Machine-learning estimates for materials that may not exist:

1. tetragonal In2S3(001)/orthorhombic BaNb2O6(021): ML-r2SCAN+rVV10 with HSE06 band edges valence band offset of In2S3 with respect to BaNb2O6 1.79 eV
2. monoclinic Al2O3(100)/cubic Cu2O(110): ML-r2SCAN+rVV10 with HSE06 band edges valence band offset of Al2O3 with respect to Cu2O -2.90 eV
3. trigonal Li2ZrF6(10-11)/cubic CaTe(100), lattice match 2: ML-r2SCAN+rVV10 with HSE06 band edges valence band offset of Li2ZrF6 with respect to CaTe -6.95 eV
4. cubic ZnSe(110)/monoclinic Nb2O5(111): ML-r2SCAN+rVV10 with HSE06 band edges valence band offset of ZnSe with respect to Nb2O5 2.50 eV